Values estimated by a neural network

Li₇Pa₃Mn₃Mo₄Se₆O₁₂ (space group Imma); ML-r²SCAN; heat of formation: -2.15 eV/atom